Machine-learning estimates, not calculations

Q: What does ML-HSE06 give for substitutional Se on the O site paired with substitutional Br on the O site in ferroelectric orthorhombic hafnium dioxide?
A: The E_bind (EF = Ev + Eg/2, positive means attraction) is 0.39 eV.

Q: What does ML-HSE06 give for substitutional vanadium on the Si site paired with substitutional Be on the Si site in 4H-carborundum?
A: The E_bind (Be(Si)′ + vanadium(Si)^{×} → (Be(Si)–vanadium(Si))′, positive means attraction) is 1.14 eV.